Rough figures, taken from calculations and perturbed at random

Crystal; Symmetry; System; Theory; Remark; Result
zinc monoselenide (ZnSe); -; v(Zn) defect; approximate hybrid DFT (HSE06); -; transition level above valence band (0/-1) 0.61 eV
monoclinic ZrO2; P21/c; Al on Zr's site next to Ga on Zr's site; approximate hybrid DFT (HSE06); -; binding energy (positive if they attract) (between neutral defects) 1.5 eV
β-gallium sesquioxide; -; Zr(Ga)-Ge(Ga); approximate hybrid DFT (HSE06); at or just beyond a band edge in HSE06; transition level above valence band (+2/0) 4.77 eV
monoclinic HfO2; P21/c; La on Hf's site next to Sn on Hf's site; approximate hybrid DFT (HSE06); the host may rearrange around La_Hf–Sn_Hf(+1); transition level above valence band (+1/0) 0.29 eV
quartz (silicon(IV) oxide); P3221, #154; P(Si)-Ge(Si); approximate hybrid DFT (HSE06); -; binding energy (positive if they attract) (between neutral defects) 0.58 eV
hexagonal lanthanum sesquioxide; -; interstitial N diffusion, q = +3; approximate hybrid DFT (HSE06); -; migration barrier (within the (0 0 1) plane) 0.26 eV
alpha-aluminum(III) oxide; -; Ge(Al)-C(O); approximate hybrid DFT (HSE06); -; binding energy (positive if they attract) (C_O(-1) + Ge_Al(+1) → C_O–Ge_Al(0)) 2.15 eV
cadmium(II) telluride (CdTe); -; interstitial Zr diffusion, q = +4; approximate DFT (r2SCAN); -; migration barrier (in all three dimensions) 1.5 eV
α-quartz germanium(IV) oxide; -; interstitial In diffusion, q = +3; approximate DFT (r2SCAN); -; migration barrier (along [0 0 1]) 0.29 eV
BN; P63/mmc; H migration by the interstitial mechanism, hexagonal, charge +1; approximate DFT (r2SCAN); -; migration barrier (within the (0 0 1) plane) 0.42 eV
wurtzite beryllium monoxide; -; v(Be)-v(Be); approximate hybrid DFT (HSE06); v_Be–v_Be can rearrange into a lower defect; binding energy (positive if they attract) (v_Be(0) + v_Be(0) → v_Be–v_Be(0)) 0.44 eV
hafnon (hafnium(IV) silicate); -; v(O)-F(O); approximate hybrid DFT (HSE06); -; transition level above valence band (-1/-2) 6.09 eV
HfZrO4; Pc; F migration by the interstitial mechanism, ordered ferroelectric, charge -1; approximate DFT (r2SCAN); -; migration barrier (along [0 0 1]) 0.39 eV
4H-carborundum; P63mc, #186; v(C)-B(Si); approximate hybrid DFT (HSE06); -; binding energy (positive if they attract) (B_Si(-1) + v_C(0) → B_Si–v_C(-1)) 0.99 eV
diamond (carbon); -; Sn(C)-Al(C); approximate hybrid DFT (HSE06); -; binding energy (positive if they attract) (Fermi level at the conduction band's bottom) -1.87 eV
elemental silicon (Si); -; interstitial Ta diffusion, q = 0, unpaired electrons: 1; approximate DFT (r2SCAN); "If the spin changes on the way, to 3 unpaired electrons, the barrier in r2SCAN could be as low as 2.43 eV; If the spin changes on the way, to 3 unpaired electrons, the barrier in HSE06 could be as low as 2.36 eV"; migration barrier (in all three dimensions) 2.93 eV